* orthorhombic BaCdV2O7 (Pnma): ML-r²SCAN electronic zero-frequency reflectivity R(0) 0.102